Rough figures, taken from calculations and perturbed at random.

For the Ta(Hf)–Va(O) pair in ZrHfO4 (Pc, monoclinic, alloy in an ordered configuration), the association energy for neutral pair from neutral constituents (positive if bound) at the approximate HSE06 hybrid DFT level of theory is about 0.23 eV.
The approximate HSE06 hybrid DFT data give the association energy for neutral pair from neutral constituents (positive if bound) for the Va(Hf)–Li(i) pair in monoclinic HfO2 (P2_1/c, monoclinic) (remark: the host may rearrange around v_Hf–Li_i(0); the host may rearrange around v_Hf(0)) as 5.91 eV.
Within the approximate HSE06 hybrid DFT approximation, the association energy for neutral pair from neutral constituents (positive if bound) for Sr on Hf's site next to a vacancy of O in monoclinic HfO2 (P21/c) (remark: the host may rearrange around Sr_Hf(0)) takes the value 7.02 eV.
The approximate HSE06 hybrid DFT prediction for the association energy for neutral pair from neutral constituents (positive if bound) of the N(As)–Te(As) pair in zincblende GaAs is 0.45 eV.
Approximate HSE06 hybrid DFT predicts the association energy for neutral pair from neutral constituents (positive if bound) for the O(i)–O(i) pair in ferroelectric orthorhombic HfO2 to be about -0.01 eV.
The table lists the approximate HSE06 hybrid DFT association energy for neutral pair from neutral constituents (positive if bound) for the Sc(Hf)–Sr(Hf) pair in polar orthorhombic HfO2 (Pca2_1, orthorhombic) as about 1.10 eV.
Within the approximate HSE06 hybrid DFT approximation, the association energy for neutral pair from neutral constituents (positive if bound) for the H(i)–H(i) pair in ZnGaInO4 (P2/m, monoclinic, alloy in an ordered configuration) takes the value -0.6 eV.
For the Mg(Hf)–Sc(Hf) pair in HfO2 (Pca2_1, orthorhombic) (remark: the host may rearrange around Mg_Hf(0)), the association energy for neutral pair from neutral constituents (positive if bound) expected from approximate HSE06 hybrid DFT is about 0.6 eV.
We consider Mg on Al's site next to a vacancy of O in α-Al2O3 (R-3c), for which the approximate HSE06 hybrid DFT association energy for neutral pair from neutral constituents (positive if bound) is 3.93 eV.
In the case of the F(O)–Va(Si) pair in zircon-type ZrSiO4 (remark: F_O–v_Si can rearrange into a lower defect; v_Si(0) can rearrange into a lower defect; the host may rearrange around v_Si(0); v_Si can rearrange into a lower defect), the association energy for neutral pair from neutral constituents (positive if bound) from approximate HSE06 hybrid DFT is about 6.60 eV.
Based on approximate HSE06 hybrid DFT, the association energy for neutral pair from neutral constituents (positive if bound) for Al on Ga's site next to Ca on Ga's site in wurtzite GaN (P63mc) is estimated at about 0.04 eV.
For the Y(La)–H(i) pair in hexagonal La2O3, the approximate HSE06 hybrid DFT association energy for neutral pair from neutral constituents (positive if bound) is -0.31 eV.
The association energy for neutral pair from neutral constituents (positive if bound) for the Mg(Ga)–S(O) pair in beta-Ga2O3, according to approximate HSE06 hybrid DFT, is about 0.88 eV.
For the association energy for neutral pair from neutral constituents (positive if bound) for the Ca(Ga)–Sn(Ga) pair in wurtzite GaN, the approximate HSE06 hybrid DFT value is 3.3 eV.
With approximate HSE06 hybrid DFT, the association energy for neutral pair from neutral constituents (positive if bound) for the C(P)–C(P) pair in zincblende InP (remark: the host may rearrange around C_P–C_P(0)) is 0.99 eV.
Approximate HSE06 hybrid DFT predicts the association energy for neutral pair from neutral constituents (positive if bound) for the S(As)–Va(Ga) pair in ZB GaAs (remark: v_Ga can rearrange into a lower defect) to be 2.16 eV.
